Estimates from a network trained on simulations for known or invented materials.

an ML model of the study of adsorption in HSE06+D4 (starting from r2SCAN's structures) run on MoFe2 (10-14) surface in R-3m finished: HSE06-D4 Ead of H = -0.99 eV